Formula & Case & Theory & Remark & Result \\
\hline
amorphous Si77Ta12Ti11 oxynitride with 39% N & - & ML-DFT-r2SCAN & a learned potential made the glass & predicted band gap including tail states 2.04 eV \\
L12 VRh3 & (211) facet & ML-DFT-r2SCAN & - & electron work function 4.54 eV \\